Surrogate-model predictions

ML-predicted r²SCAN+rVV10 predicts that P2$_{1}$3 RuSi(100) covered by Cmcm VB(010) (remark: this method failed a lab check: work of separation) has an ideal work of separation (W$_{sep}$) of 4.8 J/m^2.
ML-predicted r²SCAN+rVV10 gives P4/mbm Nb$_{3}$Si$_{2}$(110) covered by Im-3m Ta(100) an ideal work of separation (W$_{sep}$) of 5 J/m^2.
ML-predicted r²SCAN+rVV10 gives Fm-3m NbN(100) covered by Pm-3m TiTc(100) an ideal work of separation (W$_{sep}$) of 6.2 J/m^2.
ML-predicted r²SCAN+rVV10 predicts that I-42d CuBSe$_{2}$(103) covered by Pmmn TaNi$_{3}$(100) (remark: this method failed a lab check: work of separation) has an ideal work of separation (W$_{sep}$) of 2.1 J/m^2.